ML-r²SCAN predicts that a crystalline Cr3Ir/amorphous Al2O3 stack, with 4.5 interfacial O atoms per nm² (remark: a learned potential made the glass) has a unrelaxed work of separation of 1.91 J/m².
ML-HSE06+SOC predicts that the junction between Al0.0625Ga0.9375As0.9375Sb0.0625 and InxAl1−xAs (x = 0.25), (001) orientation, at the in-plane lattice constant of GaAs (remark: this method failed a lab check) has a hole barrier from the first layer into the second of 0.40 eV.
ML-r2SCAN with HSE06's shift predicts that amorphous Sb25In75 (remark: a learned potential made the glass; this method failed a lab check) has a predicted Tauc gap of 0.58 eV.
ML-r2SCAN+rVV10 gives amorphous In49Zn25Ti15Ge11 oxide (remark: a learned potential made the glass) a formation energy of -2.00 eV/atom.